Learned estimates of DFT results for possibly hypothetical materials (not simulated directly):

When amorphous Ta<sub>2</sub>O<sub>5</sub>–TiO<sub>2</sub>–ZnO (57.5 mol% Ta<sub>2</sub>O<sub>5</sub>, 25.2 mol% TiO<sub>2</sub>, 17.3 mol% ZnO) is calculated with ML-r²SCAN+rVV10 (remark: a learned potential made the glass), the mass density (ρ) is 7.04 g/cc.

We ran ML-r²SCAN+rVV10 on amorphous HfO<sub>2</sub>–Y<sub>2</sub>O<sub>3</sub>–ZrO<sub>2</sub> (78.2 mol% HfO<sub>2</sub>, 11.7 mol% Y<sub>2</sub>O<sub>3</sub>, 10.1 mol% ZrO<sub>2</sub>) (remark: a learned potential made the glass) and found that its mass density (ρ) is 8.29 g/cc.

When amorphous In76Mg24 oxide is calculated with ML-r²SCAN+rVV10 (remark: a learned potential made the glass), the mass density (ρ) is 6.22 g/cc.

When amorphous SiO<sub>2</sub>–HfO<sub>2</sub>–Y<sub>2</sub>O<sub>3</sub> (63.5 mol% SiO<sub>2</sub>, 32.3 mol% HfO<sub>2</sub>, 4.2 mol% Y<sub>2</sub>O<sub>3</sub>) is calculated with ML-r²SCAN+rVV10 (remark: a learned potential made the glass), the mass density (ρ) is 4.49 g/cc.

When amorphous Sn79In11Si10 oxide is calculated with ML-r²SCAN+rVV10 (remark: a learned potential made the glass), the mass density (ρ) is 6.20 g/cc.

We ran ML-r²SCAN+rVV10 on amorphous Ta<sub>2</sub>O<sub>5</sub>–Ga<sub>2</sub>O<sub>3</sub> (81 mol% Ta<sub>2</sub>O<sub>5</sub>, 19 mol% Ga<sub>2</sub>O<sub>3</sub>) (remark: a learned potential made the glass) and found that its mass density (ρ) is 7.09 g/cc.

We ran ML-r²SCAN on Zr<sub>84</sub>Co<sub>11</sub>B<sub>5</sub> glass (at.%) (remark: a learned potential made the glass) and found that its mass density (ρ) is 6.66 g/cc.

We ran ML-r²SCAN on amorphous Zr66B34 (remark: a learned potential made the glass) and found that its mass density (ρ) is 6.14 g/cc.

We ran ML-r²SCAN+rVV10 on amorphous Hf80La20 oxynitride with 48% N (remark: a learned potential made the glass) and found that its mass density (ρ) is 9.13 g/cc.

We ran ML-r²SCAN+rVV10 on amorphous Hf43Y25Al17Lu15 oxynitride with 37% N (remark: a learned potential made the glass) and found that its mass density (ρ) is 7.68 g/cc.

We ran ML-r²SCAN on amorphous Y<sub>55</sub>Si<sub>13</sub>B<sub>32</sub> (at.%) (remark: a learned potential made the glass) and found that its mass density (ρ) is 4.26 g/cc.

We ran ML-r²SCAN+rVV10 on amorphous In<sub>2</sub>O<sub>3</sub>–SnO<sub>2</sub>–ZnO–Al<sub>2</sub>O<sub>3</sub> (35.3 mol% In<sub>2</sub>O<sub>3</sub>, 30.2 mol% SnO<sub>2</sub>, 25.9 mol% ZnO, 8.6 mol% Al<sub>2</sub>O<sub>3</sub>) (remark: a learned potential made the glass) and found that its mass density (ρ) is 6.28 g/cc.

When amorphous B49Al27Ca24 oxide is calculated with ML-r²SCAN+rVV10 (remark: a learned potential made the glass), the mass density (ρ) is 2.57 g/cc.

We ran ML-r²SCAN+rVV10 on amorphous Sb27Ge22P15Te36 (remark: a learned potential made the glass) and found that its mass density (ρ) is 5.47 g/cc.

We ran ML-r²SCAN+rVV10 on amorphous HfO<sub>2</sub>–Sc<sub>2</sub>O<sub>3</sub>–SrO (83.9 mol% HfO<sub>2</sub>, 7.5 mol% Sc<sub>2</sub>O<sub>3</sub>, 8.6 mol% SrO) (remark: a learned potential made the glass) and found that its mass density (ρ) is 8.37 g/cc.

We ran ML-r²SCAN+rVV10 on amorphous BO<sub>0.7</sub>N<sub>0.53</sub> (remark: a learned potential made the glass) and found that its mass density (ρ) is 2.05 g/cc.

When amorphous Ta<sub>2</sub>O<sub>5</sub>–HfO<sub>2</sub>–Bi<sub>2</sub>O<sub>3</sub> (39.4 mol% Ta<sub>2</sub>O<sub>5</sub>, 54 mol% HfO<sub>2</sub>, 6.6 mol% Bi<sub>2</sub>O<sub>3</sub>) is calculated with ML-r²SCAN+rVV10 (remark: a learned potential made the glass), the mass density (ρ) is 8.42 g/cc.

When amorphous Ge<sub>51</sub>Sb<sub>29</sub>Te<sub>20</sub> (at.%) is calculated with ML-r²SCAN+rVV10 (remark: a learned potential made the glass), the mass density (ρ) is 5.66 g/cc.

When amorphous In<sub>2</sub>O<sub>3</sub>–GeO<sub>2</sub> (69.5 mol% In<sub>2</sub>O<sub>3</sub>, 30.5 mol% GeO<sub>2</sub>) is calculated with ML-r²SCAN+rVV10 (remark: a learned potential made the glass), the mass density (ρ) is 6.48 g/cc.

When Mg<sub>65</sub>Ta<sub>29</sub>Ni<sub>6</sub> glass (at.%) is calculated with ML-r²SCAN (remark: a learned potential made the glass), the mass density (ρ) is 5.76 g/cc.

When amorphous SiO<sub>2</sub>-TiO<sub>2</sub> (molar ratio 76:24) is calculated with ML-r²SCAN+rVV10 (remark: a learned potential made the glass), the mass density (ρ) is 2.45 g/cc.

We ran ML-r²SCAN+rVV10 on amorphous Hf46Zr28Al26 oxide (remark: a learned potential made the glass) and found that its mass density (ρ) is 7.02 g/cc.

We ran ML-r²SCAN+rVV10 on amorphous Ge37Si32N31 oxide (remark: a learned potential made the glass) and found that its mass density (ρ) is 3.22 g/cc.

When Co<sub>76</sub>Zr<sub>19</sub>Ta<sub>5</sub> glass (at.%) is calculated with ML-r²SCAN (remark: a learned potential made the glass), the mass density (ρ) is 8.90 g/cc.